# A fitted model's guesses for real and hypothetical materials

(0 1 1) Ti6O2N surface [Pnnm, No. 58] / ML-RPBE / adsorption energy of CO by RPBE: -2.74 eV
(30-31) Fe6TiSi6 surface [P6/mmm, No. 191] / ML-RPBE / adsorption energy of NH by RPBE: -0.49 eV
(10-17) Pd4Mg2La3Ba surface [R-3m, No. 166] / an ML model of the study of adsorption in HSE06+D4 (starting from r²SCAN's structures) / adsorption energy of OH by HSE06+D4: -2.29 eV
La2NiV2 [Cmcm], (132) surface / an ML model of the study of adsorption in HSE06+D4 (starting from r²SCAN's structures) / adsorption energy of CO by HSE06+D4: -2.86 eV
(0 1 0) Sn2AuLa5 surface [Pbam, No. 55] / an ML model of the study of adsorption in HSE06 (starting from r²SCAN's structures) / adsorption energy of H by HSE06: -0.91 eV
(0 1 0) Al2YLa3 surface [Pmc21, No. 26] / ML-RPBE / adsorption energy of CO by RPBE: -2.10 eV
RbSb5Te8 [C2/m], (20-1) surface / ML-BEEF-vdW, on RPBE's structures / adsorption energy of OH by BEEF-vdW: 0.64 eV
(10-10) Li10Si5Te20Rh2Au3 surface [P321, No. 150] / an ML model of the study of adsorption in HSE06+D4 (starting from r²SCAN's structures) / adsorption energy of CO by HSE06+D4: -1.09 eV